Estimates, from a fitted model

Each compound, then its ML-estimated shear modulus [GPa]
SrHo$_{2}$B$_{2}$O$_{7}$ is 56
Ba$_{5}$Li$_{10}$Cd$_{6}$Si$_{6}$Ge$_{2}$ is 27
Li$_{0.968}$Ca$_{0.032}$Fe$_{0.99}$In$_{0.01}$Si$_{2}$O$_{6}$ is 63
TiC$_{0.194}$O$_{0.776}$ is 120
B$_{6}$Sb is 150
S$_{0.72}$Mn$_{0.28}$ is 32
Ni0.99Co0.01 is 80
VCrSiO$_{6}$ is 67
ordered TiSn$_{0.5}$Si$_{0.5}$ (P6$_{3}$/mmc, hexagonal) is 63
MgTiCo2Sb2 is 57
K$_{3}$BaMg$_{2}$Sb$_{3}$ is 15
NaCdF$_{3}$ is 23
Zr$_{5}$Ag$_{3}$Si is 56
Ca$_{0.99}$Pd$_{0.01}$Mg$_{2}$ is 21
Mg$_{2}$Si$_{0.49}$Sn$_{0.035}$Ga$_{0.465}$Bi$_{0.01}$ (Fm$\bar{3}$m, cubic) is 33
Cr$_{0.25}$Mn$_{0.75}$ is 76
Sn$_{4.95}$Si$_{0.05}$Te$_{7}$ is 12
Lu$_{0.21}$Pr$_{0.79}$VO$_{4}$ is 44
Er$_{2}$HfPt$_{4}$As$_{4}$ is 46
Sr$_{3}$Hf$_{3}$H$_{2}$O$_{10}$ is 68
MoVSb is 65
Al$_{2}$Cu$_{3}$Ge$_{3}$O$_{12}$ (Ia$\bar{3}$d, cubic) is 80
Cu2SiS4 is 22
CuH$_{2}$ is 28
La$_{2}$Sb$_{3}$N$_{7}$ is 45
Na$_{2}$Sr$_{9}$Sn$_{6}$SeO$_{25}$ is 65
Cu2.85Ni0.15N is 42
BaNaF$_{3}$ is 31
Ta$_{7}$Se$_{8}$ is 43
Gd$_{2}$SrFe$_{2}$O$_{7}$ is 73
CaFe2As1.94P0.06 is 27
MgO$_{0.03}$S$_{0.97}$ is 54